crystal & symmetry & method & result \\
\hline
La$_2$CoNiB$_6$O$_{14}$ & #4 & ML-r²SCAN & r2SCAN electronic dielectric constant 3.58 \\
LiFeGe$_2$O$_6$ & #139 & ML-r²SCAN & electronic contribution to the dielectric constant 3.95 \\